Machine-learning estimates for possibly hypothetical materials.

ML-r2SCAN, from the Fermi surface predicts that Y₄Ni₃Fe in Imm2 has a mean plasma frequency of 2.5 eV. ML-r2SCAN meta-GGA gives Sc₂CuGe in Amm2 a plasma frequency of 2.9 eV. ML-r2SCAN meta-GGA predicts that Ca₂Ni₆SiW in R3̄m has a plasma frequency of 2.5 eV. ML-r2SCAN meta-GGA gives SrRuRhB₂ in I4̄m2 a plasma frequency of 3.6 eV.